Within ML-r2SCAN+rVV10, the (510) surface of Cs2NaInBi2 (Ibam) is found to have a surface energy γ of 0.3 J/m2.

The (110) facet of Y4CBi2 (I4/mmm) was studied in ML-RPBE, where its adsorption energy of atomic oxygen at the GGA-RPBE level equals -2.8 eV.

Within ML-r2SCAN+rVV10 with HSE06 band edges, the TaC(100)–WS2 monolayer interface (remark: this method failed a lab check) is found to have an electron barrier height of 0.2 eV.

Li at the Mg position (LiMg) in magnesium zirconium nitride Mg4ZrN4 (P-1) (under the most favorable growth conditions for the defect) was studied in ML-r2SCAN with HSE06 band edges (remark: further charges may be stable), where its defect formation energy at mid-gap equals 1.3 eV.

The (102) surface of Gd2MnN2 (I4/mmm) was studied in ML-r2SCAN meta-GGA, where its surface energy γ equals 1.3 J/m2.

Within ML-r2SCAN meta-GGA, MgGa2Cu4SiO8 (Pna21) is found to have an estimated VBM–CBM gap of 0.7 eV.

Within ML-r2SCAN+U, NaTe(SO4)2 (C2/m) (at 300 K) is found to have an isotope-pure lattice thermal conductivity (LTC) of 1.1 W m⁻¹ K⁻¹.

The (0001) surface of MgCdS2 (P3m1) was studied in ML-r2SCAN+rVV10, where its ionization potential (IP) equals 6.2 eV.

K2Mg4MnSbP3 (R3m) was studied in ML-r2SCAN+rVV10, where its formation energy from the elements equals -0.7 eV atom⁻¹.

Within ML-r2SCAN meta-GGA, the (111) facet of tantalum germanide Ta3Ge2 (P4/mbm) is found to have an electron work function of 4.5 eV.

Within ML-HSE06 hybrid DFT, the lanthanum copper indium oxide La15Cu16InO48 (R3) is found to have an estimated VBM–CBM gap of 1.6 eV.

Within ML-r2SCAN meta-GGA, a neutral missing N atom (VN) in Si6ON2 (P-31m) (nitrogen chemical potential at its upper limit) is found to have a defect formation enthalpy ΔH_f of 4.6 eV.

InSnTaO6 (P-31c) was studied in ML-r2SCAN meta-GGA, where its electron band mass equals 0.4 m_0.

Within ML-r2SCAN meta-GGA, amorphous SiO2/HfO2 with an oxide layer of 75% Lu and 25% Eu (remark: a learned potential made the glass; this method failed a lab check; the HfO2 is largely crystalline) is found to have a V_th shift of -0.30 V.

The (11-20) facet of BiAsTeSe2 (R3m) was studied in ML-RPBE, where its adsorption energy of atomic hydrogen at the GGA-RPBE level equals 0.6 eV.

Within ML-r2SCAN meta-GGA, the (20-1) surface of Ca6Tl2O (C2/m) is found to have an electron work function of 3.2 eV.

Within ML-r2SCAN meta-GGA, the mercury–zinc anti-site defect pair in ordered Zn0.75Hg0.25S (Aem2) (charge: 0) is found to have a total energy change on exchanging the positions of two nearby atoms of 0.0 eV.

Within ML-r2SCAN meta-GGA, ordered InGeSiSb0.25P0.75 (Cm) is found to have an ε_∞ of 13.

Within ML-RPBE, the (101) facet of intermetallic Zr3TaFe4 (P4/mmm) is found to have an adsorption energy of atomic oxygen at the GGA-RPBE level of -2.4 eV.

Within ML-r2SCAN+rVV10, the (001) facet of cadmium indium telluride Cd9In4Te11 (Pm) is found to have a surface energy γ of 0.4 J/m2.

Within ML-r2SCAN meta-GGA, the (01-12) facet of intermetallic La2GaCo9 (R3m) is found to have a surface energy γ of 1.5 J/m2.

Within ML-r2SCAN meta-GGA, Ti8Al7Cr8InIr7Pt (P-6) is found to have a modulus of elasticity in shear of 88 GPa.

Within ML-r2SCAN meta-GGA, the niobium–boron anti-site defect pair in niobium indium boride Nb2InB3 (Cmcm) (charge: 0) is found to have a total energy change on exchanging the positions of two nearby atoms of 5.6 eV.

Within ML-r2SCAN meta-GGA, Al3Mo6Ru7Pt2Rh2 (Pm) is found to have a modulus of elasticity in shear of 122 GPa.